# Learned estimates of DFT results for materials that may not exist (not simulated directly)

We ran ML-DFT-r2SCAN on a (110)-oriented surface of thulium lutetium chloride TmLuCl6 in C2/c, no. 15 (from the bulk band edges) (remark: 4f levels left out) and found that its IP is 8.6 eV.

When Cs$_{2}$Rb$_{6}$AgH$_{16}$Au$_{3}$(112) in Fmm2, #42 (from the bulk band edges) is calculated with ML-r2SCAN+rVV10, the IP is 3.7 eV.

When a (110)-oriented surface of sodium bismuth tetrafluoride in No. 141 (from the bulk band edges) is calculated with ML-DFT-HSE06, the IP is 8.2 eV.

When LaGe$_{14}$Se$_{7}$S$_{2}$O$_{7}$(210) in Pnma, #62 (from the bulk band edges) is calculated with ML-r2SCAN+rVV10, the IP is 5.1 eV.

We ran ML-DFT-HSE06 on Cd$_{2}$Si$_{2}$AsP$_{3}$(100) in C2, #5 (from the bulk band edges) and found that its IP is 5.9 eV.

When Bi$_{3}$Ta$_{3}$Cs$_{4}$O$_{16}$(110) in P1, #1 (from the bulk band edges) is calculated with ML-DFT-r2SCAN, the IP is 4.8 eV.

We ran ML-DFT-r2SCAN on the (11-20) surface of Ti2HgPb2SeO9 in R3 (from the bulk band edges) and found that its IP is 6.2 eV.

When Rb$_{4}$TiSi$_{2}$Ni$_{4}$O$_{12}$(001) in P$\bar{1}$, #2 (from the bulk band edges) is calculated with ML-DFT-r2SCAN, the IP is 3.0 eV.

We ran ML-DFT-HSE06 on ZrCr$_{2}$ZnSe$_{6}$(103) in Pmma, #51 (from the bulk band edges) and found that its IP is 5.7 eV.

When TiBeLi$_{2}$O$_{4}$(100) in I$\bar{4}$, #82 (from the bulk band edges) is calculated with ML-r2SCAN+rVV10, the IP is 7.6 eV.

When InCa$_{3}$TlTe$_{4}$(0001) in P$\bar{3}$m1, #164 (from the bulk band edges) is calculated with ML-DFT-HSE06, the IP is 3.7 eV.

When Sn$_{6}$H$_{6}$CdN$_{10}$O$_{2}$S(102) in P$\bar{1}$, #2 (from the bulk band edges) is calculated with ML-DFT-HSE06, the IP is 5.6 eV.

When Nb$_{2}$PSe$_{10}$(101) in P2$_{1}$2$_{1}$2, #18 (from the bulk band edges) is calculated with ML-r2SCAN+rVV10, the IP is 5.3 eV.

We ran ML-DFT-HSE06 on ErTlO$_{2}$(10$\bar{1}$4) in R$\bar{3}$m, #166 (from the bulk band edges) (remark: 4f levels left out) and found that its IP is 4.6 eV.

When the (001) surface of AgCd2AlTe4 in I-42m (from the bulk band edges) is calculated with ML-r2SCAN+rVV10, the IP is 5.3 eV.

When the (100) surface of MgVO2 in I41/amd (from the bulk band edges) is calculated with ML-DFT-r2SCAN, the IP is 2.1 eV.

We ran ML-DFT-HSE06 on RuAuF$_{6}$(110) in C2/m, #12 (from the bulk band edges) and found that its IP is 8.6 eV.

When RuKF$_{6}$(3$\bar{2}$$\bar{1}$2) in R$\bar{3}$, #148 (from the bulk band edges) is calculated with ML-DFT-HSE06, the IP is 10.0 eV.

When the (001) surface of SrSnAs2 in P21/c (from the bulk band edges) is calculated with ML-r2SCAN+rVV10, the IP is 4.1 eV.

When AlBiBa$_{2}$S$_{5}$(010) in Cmc2$_{1}$, #36 (from the bulk band edges) is calculated with ML-r2SCAN+rVV10, the IP is 6.1 eV.

When TiSrO$_{3}$(10$\bar{1}$0) in P6$_{3}$/mmc, #194 (from the bulk band edges) is calculated with ML-DFT-r2SCAN, the IP is 5.0 eV.

We ran ML-DFT-r2SCAN on Sr$_{2}$H$_{3}$I(0001) in P$\bar{3}$m1, #164 (from the bulk band edges) and found that its IP is 5.0 eV.

When ZrCo$_{3}$O$_{5}$(0001) in P6$_{3}$mc, #186 (from the bulk band edges) is calculated with ML-r2SCAN+U, the IP is 5.4 eV.

We ran ML-DFT-HSE06 on Sr$_{3}$BaB$_{8}$S$_{16}$(110) in P222, #16 (from the bulk band edges) and found that its IP is 6.4 eV.

When SrIn$_{2}$P$_{4}$O$_{14}$(1$\bar{1}$0) in P$\bar{1}$, #2 (from the bulk band edges) is calculated with ML-DFT-HSE06, the IP is 9.1 eV.

When Y$_{2}$Ge$_{2}$O$_{7}$(111) in C2/m, #12 (from the bulk band edges) is calculated with ML-DFT-HSE06, the IP is 7.6 eV.

We ran ML-DFT-HSE06 on ZnF$_{2}$(331) in Fm$\bar{3}$m, #225 (from the bulk band edges) and found that its IP is 9.9 eV.

We ran ML-r2SCAN+rVV10 on AlBa$_{2}$S$_{4}$(010) in P$\bar{1}$, #2 (from the bulk band edges) and found that its IP is 4.6 eV.

We ran ML-DFT-HSE06 on MnK$_{2}$P$_{2}$S$_{6}$(001) in P2$_{1}$/c, #14 (from the bulk band edges) and found that its IP is 5.8 eV.

We ran ML-DFT-r2SCAN on the (011) surface of Ca2GaRuO6 in P21/c (from the bulk band edges) and found that its IP is 4.8 eV.

When the (110) surface of SiSe2 in Ibam (from the bulk band edges) is calculated with ML-r2SCAN+rVV10, the IP is 5.9 eV.

We ran ML-DFT-HSE06 on Ca$_{3}$P$_{4}$(110) in Fdd2, #43 (from the bulk band edges) and found that its IP is 4.2 eV.